Estimates for ideal, clean interfaces

formula & theory & remark & result \\
\hline
VN(100) [Fm$\bar{3}$m]/Ge(110) [Fd$\bar{3}$m] junction & ML-estimated r2SCAN+rVV10 & this method failed a lab check: work of separation & work of interfacial separation 1.4 J/m^2 \\
LiGa(100) [Fd$\bar{3}$m]/AgInS$_2$(101) [I$\bar{4}$2d] junction & ML-estimated r2SCAN+rVV10 & this method failed a lab check: work of separation & work of interfacial separation 1.4 J/m^2 \\
Au(111) in contact with zircon-type ZrSiO$_4$(101) & ML-estimated r2SCAN+rVV10 & this method failed a lab check: a work of adhesion's change between two substrates & work of separation (WoS) 0.9 J/m^2 \\
Ni$_3$B(010) [Pnma]/Na(110) [Im$\bar{3}$m] junction & ML-estimated r2SCAN+rVV10 & - & work of interfacial separation 1.7 J/m^2 \\
Ca$_2$V$_2$O$_7$(100) [P$\bar{1}$]/InTaO$_4$(010) [P2/c] junction & ML-estimated r2SCAN+rVV10 & - & work of interfacial separation 1.1 J/m^2 \\
ZnS(0001)A [P6$_3$mc]/HfS$_2$(0001) [P$\bar{3}$m1] junction & ML-estimated r2SCAN+rVV10 & - & work of interfacial separation 0.1 J/m^2 \\
P63/mmc Pt2B(10-10) on R-3m B13C2(01-12) & ML-estimated r2SCAN+rVV10 & - & work of interfacial separation 3.7 J/m^2 \\
NdCd(110) [Pm$\bar{3}$m]/CuGaSe$_2$(110) [I$\bar{4}$2d] junction & ML-estimated r2SCAN+rVV10 & this method failed a lab check: work of separation & work of interfacial separation 1.8 J/m^2 \\
P42/mnm TaO2(110) on Cmcm HfSi2(001) & ML-estimated r2SCAN+rVV10 & - & work of interfacial separation 1.7 J/m^2 \\
MgPd(111) [Pm$\bar{3}$m]/PdGa(111) [P2$_1$3] junction & ML-estimated r2SCAN+rVV10 & - & work of interfacial separation 2.9 J/m^2 \\
R-3m Ti8C5(01-12) on Fm-3m LuS(100) & ML-estimated r2SCAN+rVV10 & - & work of interfacial separation 1.5 J/m^2 \\
MgAg(110) [Pm$\bar{3}$m]/TaIr$_3$(100) [Pm$\bar{3}$m] junction & ML-estimated r2SCAN+rVV10 & - & work of interfacial separation 3.6 J/m^2 \\
Al(111) [Fm$\bar{3}$m]/HoS(100) [Fm$\bar{3}$m] junction & ML-estimated r2SCAN+rVV10 & - & work of interfacial separation 1.2 J/m^2 \\
Cr(111) [Im$\bar{3}$m]/Sb$_2$Te(0001) [P$\bar{3}$m1] junction & ML-estimated r2SCAN+rVV10 & - & work of interfacial separation 2.4 J/m^2 \\
Cc Ga2Se3(010) on C2/m Gd3BiO3(001) & ML-estimated r2SCAN+rVV10 & - & work of interfacial separation 0.9 J/m^2 \\
Nb$_5$Si$_3$(110) [I4/mcm]/CdS(110) [F$\bar{4}$3m] junction & ML-estimated r2SCAN+rVV10 & this method failed a lab check: work of separation & work of interfacial separation 2.3 J/m^2 \\
Cr(110) in contact with Si$_3$N$_4$(0001) (β-silicon nitride type) & ML-estimated r2SCAN+rVV10 & this method failed its lab check & work of separation (WoS) 3.3 J/m^2 \\
WSe$_2$(0001) [P6$_3$/mmc]/BeTe(110) [F$\bar{4}$3m] junction & ML-estimated r2SCAN+rVV10 & - & work of interfacial separation 0.2 J/m^2 \\
CoGa$_3$(111) [P4$_2$/mnm]/TiS$_2$(0001) [P$\bar{3}$m1] junction & ML-estimated r2SCAN+rVV10 & this method failed a lab check: work of separation & work of interfacial separation 1 J/m^2 \\
Bi(0001) on AlF3(11−20) (rhombohedral trifluoride structure) & ML-estimated r2SCAN+rVV10 & this method failed a lab check: a work of adhesion's change between two substrates & work of separation (WoS) 0.2 J/m^2 \\
Sr$_3$SnO(100) [Pm$\bar{3}$m]/Co(0001) [P6$_3$/mmc] junction & ML-estimated r2SCAN+rVV10 & - & work of interfacial separation 2 J/m^2 \\
ZrB$_{12}$(100) [Fm$\bar{3}$m]/Bi$_2$Te$_2$Se(0001) [R$\bar{3}$m] junction & ML-estimated r2SCAN+rVV10 & this method failed a lab check: work of separation & work of interfacial separation 0.7 J/m^2 \\
CoGe$_2$(111) [Cmce]/Ba$_3$P$_4$(010) [Fdd2] junction & ML-estimated r2SCAN+rVV10 & this method failed a lab check: work of separation & work of interfacial separation 1.4 J/m^2 \\
R-3c GaF3(0001) on C2/c SnNb2O6(100) & ML-estimated r2SCAN+rVV10 & - & work of interfacial separation 0.5 J/m^2 \\
R-3m SnSb2Te4(0001) on R-3m RbLaS2(10-11) & ML-estimated r2SCAN+rVV10 & - & work of interfacial separation 0.2 J/m^2 \\
Pd$_3$Sn(110) [Pm$\bar{3}$m]/RuO$_2$(100) [P4$_2$/mnm] junction & ML-estimated r2SCAN+rVV10 & - & work of interfacial separation 1.8 J/m^2 \\
Fm-3m Pd(111) on Fm-3m K2PtCl6(100) & ML-estimated r2SCAN+rVV10 & this method failed a lab check: work of separation & work of interfacial separation 0.4 J/m^2 \\
CaZrO$_3$(100) [Pnma]/MoS$_2$(0001) [R3m] junction & ML-estimated r2SCAN+rVV10 & - & work of interfacial separation 0.5 J/m^2 \\
YGe(111) [Cmcm]/Na$_2$Se(110) [Fm$\bar{3}$m] junction & ML-estimated r2SCAN+rVV10 & this method failed a lab check: work of separation & work of interfacial separation 0.9 J/m^2 \\
Co(0001) [P6$_3$/mmc]/CuAlS$_2$(110) [I$\bar{4}$2d] junction & ML-estimated r2SCAN+rVV10 & this method failed a lab check: work of separation & work of interfacial separation 1.6 J/m^2 \\
Sc(0001) in contact with rock salt-type KCl(110) & ML-estimated r2SCAN+rVV10 & this method failed a lab check: a work of adhesion's change between two substrates & work of separation (WoS) 0.7 J/m^2 \\
NbGa$_3$(001) [I4/mmm]/YNiBi(110) [F$\bar{4}$3m] junction & ML-estimated r2SCAN+rVV10 & this method failed a lab check: work of separation & work of interfacial separation 2.1 J/m^2 \\